Surrogate-model predictions

[ML-r2SCAN+rVV10] Ag(001) on top of NaCl(001) (rock salt structure) (remark: this method failed a lab check: a work of adhesion's change between two substrates): separation work = 0.4 J/m^2
[ML-r2SCAN+rVV10] HoAs(100) (Fm-3m)/Bi2In4S9(100) (P21/m) interface (remark: this method failed a lab check: work of separation): ideal work of separation (W_sep) = 0.6 J/m^2
[ML-r2SCAN+rVV10] Li(110) on top of MoB2(01−12) (rhombohedral MoB2 structure) (remark: this method has passed no lab check, and failed one on pairs that react): separation work = 3 J/m^2
[ML-r2SCAN+rVV10] Ta2Se(001) (P4/nmm)/CaF2(111) (Fm-3m) interface (remark: this method failed a lab check: work of separation): ideal work of separation (W_sep) = 0.3 J/m^2
[ML-r2SCAN+rVV10] Pm-3n Mo3Ge(111) on P-3m1 ZrSe2(0001) (remark: this method failed a lab check: work of separation): ideal work of separation (W_sep) = 1.6 J/m^2
[ML-r2SCAN+rVV10] Co2MnAl(111) (Fm-3m)/NbSe2(0001) (P63/mmc) interface: ideal work of separation (W_sep) = 2.2 J/m^2
[ML-r2SCAN+rVV10] Al5C3N(0001) (P63/mmc)/K2Te(110) (Fm-3m) interface: ideal work of separation (W_sep) = 0.4 J/m^2
[ML-r2SCAN+rVV10] BaTiO3(100) (P4mm)/BN(100) (F-43m) interface: ideal work of separation (W_sep) = 2.9 J/m^2
[ML-r2SCAN+rVV10] Fd-3m Co3O4(100) on I41/amd BaCu2O2(001): ideal work of separation (W_sep) = 2.9 J/m^2
[ML-r2SCAN+rVV10] YAg(110) (Pm-3m)/AlAsO4(01-12) (P3121) interface (remark: this method failed a lab check: work of separation): ideal work of separation (W_sep) = 2.7 J/m^2
[ML-r2SCAN+rVV10] Ce(111) on PdSi(111) (MnP structure) (remark: this method has passed no lab check, and failed one on pairs that react): separation work = 2.9 J/m^2
[ML-r2SCAN+rVV10] Cu2GeTe3(101) (Imm2)/Li3P(0001) (P63/mmc) interface (remark: this method failed a lab check: work of separation): ideal work of separation (W_sep) = 1.2 J/m^2
[ML-r2SCAN+rVV10] Pm-3m ZrRh3(110) on P4/mmm CuAu(110): ideal work of separation (W_sep) = 3.4 J/m^2
[ML-r2SCAN+rVV10] SrH2(001) (Pnma)/Cu3PSe4(010) (Pmn21) interface: ideal work of separation (W_sep) = 1.1 J/m^2
[ML-r2SCAN+rVV10] Cr2AlC(0001) (P63/mmc)/Co2FeAl(100) (Fm-3m) interface: ideal work of separation (W_sep) = 5.2 J/m^2
[ML-r2SCAN+rVV10] P63/mmc Ti(10-10) on P63/mmc Cr2AlC(0001): ideal work of separation (W_sep) = 5.1 J/m^2
[ML-r2SCAN+rVV10] TiAl3(101) (I4/mmm)/Pt(111) (Fm-3m) interface: ideal work of separation (W_sep) = 5.1 J/m^2
[ML-r2SCAN+rVV10] P63/mmc PtSb(10-10) on P42/ncm AuBr(001) (remark: this method failed a lab check: work of separation): ideal work of separation (W_sep) = 0.3 J/m^2
[ML-r2SCAN+rVV10] VTc(110) (Pm-3m)/Zr5Te6(10-11) (P-3m1) interface: ideal work of separation (W_sep) = 2.1 J/m^2
[ML-r2SCAN+rVV10] Fm-3m Ag(100) on Pnnm FeP2(101) (remark: this method failed a lab check: work of separation): ideal work of separation (W_sep) = 2.1 J/m^2
[ML-r2SCAN+rVV10] HfC(100) (Fm-3m)/Zr2Ni(101) (I4/mcm) interface: ideal work of separation (W_sep) = 3.1 J/m^2
[ML-r2SCAN+rVV10] Im-3m Nb(111) on Pnma ZrPtGe(001): ideal work of separation (W_sep) = 4.5 J/m^2
[ML-r2SCAN+rVV10] Pd3Te2(010) (Cmcm)/Ba3SnO(100) (Pm-3m) interface: ideal work of separation (W_sep) = 1.9 J/m^2
[ML-r2SCAN+rVV10] FeCo(110) (Pm-3m)/KYS2(10-14) (R-3m) interface (remark: this method failed a lab check: work of separation): ideal work of separation (W_sep) = 1.2 J/m^2